Predictions of a model fitted to DFT for materials that may not exist:

With ML-DFT (r2SCAN), we obtain for Ga2CaH2 (P-3m1) a modulus of rigidity (G) of 44.5 GPa.
With ML-DFT (r2SCAN), we obtain for amorphous Fe72P14B14 alloy (remark: a learned potential made the glass) a mass per unit volume of 7.02 g cm⁻³.
Calculations on PdNaKF4 (R3) with ML-DFT (r2SCAN) yield a bulk modulus B0 of 38.8 GPa.
Calculations on PdNa2Br4 (P2_1/c) with ML-GW (G₀W₀@r2SCAN) yield an estimated band gap Eg of 3.25 eV.
With ML-DFT (r2SCAN), we obtain for Mg2BiLiO4 (P4/nmm) a direction-averaged phonon thermal conductivity of the isotopically pure crystal at room temperature from the Boltzmann transport equation with r2SCAN of 8.1 W/(m K).
Calculations on AgZn/Si(001) with ML-r2SCAN with HSE06 band edges (remark: this method failed a lab check) yield an n-type Schottky barrier height of 0.63 eV.
Calculations on a-Se42As29Sb17Si12 with ML-r2SCAN+rVV10 (remark: a learned potential made the glass) yield an E_form of -0.14 eV/atom.
With ML-DFT (r2SCAN), we obtain for a-Si0.7La0.3O0.47N0.92 (remark: a learned potential made the glass) a static relative permittivity εr of 14.2.
Calculations on a-Si0.82Ti0.11Mg0.07O1.11N0.55 with ML-DFT (r2SCAN) (remark: a learned potential made the glass) yield an estimated gap with tail states of 2.04 eV.
Calculations on Zr2ON2 (P1) with ML-DFT (r2SCAN) yield an E_f of -2.39 eV/atom.
Calculations on a (001)-oriented surface of SnCuMg (Pnma) with ML-DFT (r2SCAN) yield a surface energy σ of 0.90 J/m².
Calculations on N at infinite dilution in Ti (titanium) (P6/mmm) with ML-DFT (r2SCAN) yield a heat of solution with respect to the pure elemental solute of -2.12 eV.